formula & symmetry & case & functional & result \\
\hline
tetragonal Ca$_{2}$MoO$_{5}$ & P$\bar{4}$2$_{1}$m & - & ML-r2SCANh & ε(0) 11.4 \\
orthorhombic dicobalt carbide (Co$_{2}$C) & Pnnm & (101)-oriented surface & an ML model of the study of adsorption in HSE06+D4 (starting from r2SCAN's structures) & hydrogen adsorption energy E$_{ads}$ at the HSE06-D4 level -0.49 eV \\
cubic RbCl(100)/orthorhombic SrNb$_{6}$O$_{16}$(010) interface & - & - & ML-r2SCAN+rVV10 with HSE06 band edges & barrier height for holes going from RbCl to SrNb$_{6}$O$_{16}$ -0.61 eV \\
monoclinic KBe$_{2}$Al$_{3}$O$_{7}$(11$\bar{2}$) surface & C2/c & from the bulk band edges & ML-HSE & VBM depth below vacuum 7.67 eV \\